ML-r2SCAN predicts that K2SnAs2 in Ibam has a high-frequency dielectric constant ε_∞ (r2SCAN) of 6.1.

ML-r2SCAN predicts that Hf2INaO6 in No. 14 has an electronic contribution to the dielectric constant of 4.2.